Surrogate-model predictions

Formula & Method & Remark & Result \\
\hline
CrB$_4$(001) (Pnnm) grown on PtTe(0001) (R-3m) & surrogate r²SCAN+rVV10 & - & work per unit area to separate the interface into two free surfaces 1.54 J m-2 \\
I-42d CdGeAs2(101) on P42/mnm MgF2(110) & surrogate r²SCAN+rVV10 & - & work per unit area to separate the interface into two free surfaces 0.39 J m-2 \\
TbAs(100) (Fm-3m) grown on Na$_4$OI$_2$(001) (I4/mmm) & surrogate r²SCAN+rVV10 & this method failed a lab check: work of separation & work per unit area to separate the interface into two free surfaces 0.31 J m-2 \\
Ca(111) (Fm-3m) grown on Nb$_3$Si$_2$(110) (P4/mbm) & surrogate r²SCAN+rVV10 & - & work per unit area to separate the interface into two free surfaces 2.32 J m-2 \\
Zr$_2$Se(100) (Pnnm) grown on Ni$_2$In$_3$(0001) (P-3m1) & surrogate r²SCAN+rVV10 & - & work per unit area to separate the interface into two free surfaces 1.38 J m-2 \\
P-62m TaN(10-11) on P-421c Pd4Se(001) & surrogate r²SCAN+rVV10 & - & work per unit area to separate the interface into two free surfaces 3.3 J m-2 \\
AgMg(110) on MoSi2(101) (molybdenum disilicide structure) & surrogate r²SCAN+rVV10 & this method has passed no lab check, and failed one on pairs that react & reversible work per unit area to separate the interface into two free surfaces 2.24 J m-2 \\
Mo$_2$N(001) (I4$_1$/amd) grown on Ca$_3$SnO(100) (Pm-3m) & surrogate r²SCAN+rVV10 & this method failed a lab check: work of separation & work per unit area to separate the interface into two free surfaces 1.07 J m-2 \\
P-421m BaTe3(100) on Pnma CsPbBr3(010) & surrogate r²SCAN+rVV10 & - & work per unit area to separate the interface into two free surfaces 0.5 J m-2 \\
Pm-3n V3Sb(110) on P-62m TaN(10-10) & surrogate r²SCAN+rVV10 & - & work per unit area to separate the interface into two free surfaces 5.61 J m-2 \\
YH$_2$(110) (Fm-3m) grown on GaN(110) (F-43m) & surrogate r²SCAN+rVV10 & this method failed a lab check: work of separation & work per unit area to separate the interface into two free surfaces 1.8 J m-2 \\
ThSe(100) (Fm-3m) grown on Sr$_2$Ta$_2$O$_7$(010) (Cmcm) & surrogate r²SCAN+rVV10 & this method failed a lab check: work of separation & work per unit area to separate the interface into two free surfaces 0.94 J m-2 \\